Ca2Pt2Ag (P4/mbm) was studied in ML-r2SCAN meta-GGA, where its E_coh with spin-orbit coupling equals 4.19 eV atom⁻¹.
Yb5Si3C (P6_3/mcm) was studied in ML-r2SCAN meta-GGA, where its Drude plasma energy (maximum over directions) equals 2.13 eV.
Sn3GeO4 (Pm) was studied in ML-r2SCAN and r2SCAN+rVV10, where its wavenumber of the highest-lying longitudinal polar phonon equals 644 cm⁻¹.
YAgAs2 (P4/nmm) was studied in ML-r2SCAN meta-GGA, where its minimum unscreened ħω_p over polarizations equals 1.05 eV.
Within ML-r2SCAN meta-GGA, ScZrIrSi (F-43m) is found to have an absorption cross section per unit volume of a small sphere in water from 700 to 1350 nm of 6.08 μm²/μm³.
YOI (yttrium oxyiodide) (P4/nmm) was studied in ML-r2SCAN+rVV10 and r2SCAN, where its wavenumber of the highest-lying longitudinal polar phonon equals 576 cm⁻¹.
Within ML-r2SCAN+rVV10 shifted to the HSE06 gap, HgIn2Te4 (I-4) is found to have a direct contribution to the absorption coefficient at 589 nm of 7.9 per μm.
Within ML-r2SCAN+rVV10, Ag2Se3 (P-3m1) is found to have an elastic stiffness C33 of 70 GPa.
Within ML-r2SCAN meta-GGA, Mg2MnZn6Ni3Ir (Imm2) is found to have an estimated band gap including spin-orbit coupling of 0.00 eV.
Within ML-HSE06+SOC, In0.875Al0.125As0.5625P0.4375/GaAs on InP(110) is found to have an estimated band gap of GaAs of 0.538 eV.
Within ML-r2SCAN+D4, Mo3Br2Cl4O6 (Immm) is found to have a net magnetic moment μ of 0.000 μ_B/atom.
Within ML-r2SCAN meta-GGA, Hf3Ti8Ir10 (P4/mmm) is found to have a heat of formation with spin-orbit effects included of -0.90 eV atom⁻¹.
Within ML-r2SCAN meta-GGA, MgSc3Zn3InCu4Te12 (Cc) is found to have a net magnetic moment μ of 0.000 μ_B/atom.
Within ML-r2SCAN+SOC, Na3AgCr4O14 (C2/c) is found to have a r2SCAN band gap with spin-orbit coupling of 1.61 eV.
NbV4Zn2FeO15 (P-1) was studied in ML-r2SCAN+U, where its VB1–VB2 splitting in the spin channel of the VBM equals 0.917 eV.
Within ML-r2SCAN meta-GGA, Ba2PdZn3 (Fmmm) is found to have an interband contribution to ε_2 at 1.25 eV of 24.1.
CuNi2Pt3S8 (Pm) was studied in ML-r2SCAN meta-GGA, where its hydrostatic bulk modulus equals 103 GPa.
Within ML-r2SCAN meta-GGA, Th2CoSi2 (C2/m) is found to have a net magnetic moment μ of 0.001 μ_B/atom.
CaAu2Zn3 (Cmcm) was studied in ML-r2SCAN meta-GGA, where its density of states at the Fermi level equals 0.365 per eV per atom.
Zr3IrAg2Al3 (P-1) was studied in ML-r2SCAN meta-GGA, where its Poisson ratio equals 0.298.
Within ML-r2SCAN meta-GGA, As2Nb3S6 (R32) is found to have a Young's modulus of 80 GPa.
Na2PtRh2O6 (C2/m) was studied in ML-r2SCAN meta-GGA, where its estimated smallest direct band-gap energy E_g,dir equals 1.81 eV.
Within ML-r2SCAN with HSE06 band edges, a Sn dopant on an In site (Sn_In) in In2S3 (indium sulfide) (P-1) (remark: further charges may be stable) is found to have an E_CBM - E(+1/0) of 0.23 eV.
RbSnBr2F (P21/m) was studied in ML-r2SCAN+rVV10, where its ρ equals 4.28 g/cm^3.